Learned estimates of DFT results for real and hypothetical materials:

Calculations on the monoclinic HfO2(10-1)/In2S3(001) interface with ML-r²SCAN+rVV10 with HSE06 band edges yield a VBO (film − the substrate) of -1.23 eV. With ML-r²SCAN+rVV10 with HSE06 band edges, we obtain for the ZnSnAs2(110)/InAs(110) interface a VBO (film − the substrate) of 0.14 eV. With ML-r²SCAN+rVV10 with HSE06 band edges, we obtain for the Cu2CdGeTe4(001)/Ag2BaGeS4(110) interface a VBO (film − the substrate) of 0.12 eV. With ML-r²SCAN+rVV10 with HSE06 band edges, we obtain for I-42d CuAlS2(101) on Ibam Ba2ZnAs2(010) a VBO (film − the substrate) of -1.58 eV. With ML-r²SCAN+rVV10 with HSE06 band edges, we obtain for P21/c BaO2H2(001) on Fm-3m Mg2Sn(111) a VBO (film − the substrate) of -4.96 eV. With ML-r²SCAN+rVV10 with HSE06 band edges, we obtain for the BAsO4(100)/BaTe2(101) interface a VBO (film − the substrate) of -5.58 eV. Calculations on the trigonal La2O3(0001)/Ba2BiSbO6(01-12) interface with ML-r²SCAN+rVV10 with HSE06 band edges yield a VBO (film − the substrate) of -1.51 eV. Calculations on the InTaO4(010)/Ag2BaSnS4(001) interface with ML-r²SCAN+rVV10 with HSE06 band edges yield a VBO (film − the substrate) of -2.74 eV. Calculations on P63mc ZnO(0001)B on Pnma Bi2S3(100) with ML-r²SCAN+rVV10 with HSE06 band edges yield a VBO (film − the substrate) of -0.64 eV. With ML-r²SCAN+rVV10 with HSE06 band edges, we obtain for F-43m CdTe(110) on P31c Si3N4(10-10) a VBO (film − the substrate) of 1.25 eV. With ML-r²SCAN+rVV10 with HSE06 band edges, we obtain for F-43m CdTe(110) on Fm-3m Mg2Si(111) a VBO (film − the substrate) of -0.83 eV. With ML-r²SCAN+rVV10 with HSE06 band edges, we obtain for the NdNbO4(22-1)/BaMg2Sb2(0001) interface (remark: 4f levels left out) a VBO (film − the substrate) of -3.90 eV.